Task: estimate the ML-r2SCAN+rVV10 result for monolayer GaTe on PdTe2.
Answer: unrelaxed work of separation 0.26 J/m²

Task: estimate the ML-r2SCAN+rVV10 result for SnS monolayer on a Ti3C2Cl2 electrode.
Answer: unrelaxed work of separation 0.25 J/m²

Task: estimate the ML-r2SCAN+rVV10 result for α-In2Se3 monolayer (tetrahedral In down) on a Pb (100) electrode.
Answer: unrelaxed work of separation 0.28 J/m²

Q: What does ML-r2SCAN+rVV10 give for monolayer PtSe2 on RhTe2?
A: The unrelaxed work of separation is 0.38 J/m².

Task: estimate the ML-r2SCAN+rVV10 result for WSi2N4 monolayer on a TaC (100) electrode.
Answer: unrelaxed work of separation 0.44 J/m²

Task: estimate the ML-r2SCAN+rVV10 result for SnO monolayer on a Ni (100) electrode.
Answer: unrelaxed work of separation 2.00 J/m²

Task: estimate the ML-r2SCAN+rVV10 result for monolayer PtS2 on Au(111).
Answer: unrelaxed work of separation 0.74 J/m²

Task: estimate the ML-r2SCAN+rVV10 result for monolayer MoTe2 on Rh(100).
Answer: unrelaxed work of separation 1.78 J/m²

Q: What does ML-r2SCAN+rVV10 give for GeS monolayer on a Bi (0001) electrode?
A: The unrelaxed work of separation is 0.36 J/m².

Q: What does ML-r2SCAN+rVV10 give for monolayer InSe on 1T-TaSe2?
A: The unrelaxed work of separation is 0.24 J/m².

Q: What does ML-r2SCAN+rVV10 give for monolayer WSSe (S side down) on Ta(111)?
A: The unrelaxed work of separation is 2.24 J/m².

Task: estimate the ML-r2SCAN+rVV10 result for Bi2Se3 monolayer on a Hf (0001) electrode.
Answer: unrelaxed work of separation 5.18 J/m²